# Predictions of a model fitted to DFT (not first-principles results)

When tetragonal Co2CaB2N (I4/mmm) is calculated with ML-DFT (r2SCAN), the shear modulus is 89 GPa.
When the HgI2(001)/CuCl(110) interface is calculated with ML-r2SCAN+rVV10 (remark: this method failed a lab check), the W_sep is 0.20 J/m2.